Estimates for ideal, clean interfaces

At the ML-estimated r2SCAN+rVV10 level, Sc3InN(111) on top of PtSb(10-10) shows a separation work of 2.43 J/m2. At the ML-estimated r2SCAN+rVV10 level, Re(10-11) on top of Zr3O(10-11) shows a separation work of 4.17 J/m2.